Estimates, from a fitted model

As discussed, the ML-estimated static dielectric constant of Ni0.382Fe2.608O3.4V0.6 is 20.6.
Likewise, SmSnTaO6 possesses an ML-estimated static dielectric constant of 21.4.
YCr3(BO3)4 has an ML-estimated relative permittivity that is 10.
In what follows, the ML-estimated static dielectric constant of Ca2Cr2Fe3GeO11 is taken as 15.2.
SiTePbO6 datasheet
ML-estimated relative permittivity (typ.): 16.7
fwiw the ML-estimated static relative permittivity of Ba0.49Sr0.51TiO3 is 663
Room-temperature ML-estimated static relative permittivity of Tb15O22 (#12): 22.5
Inset: IBr3; ML-estimated static dielectric constant = 5.2.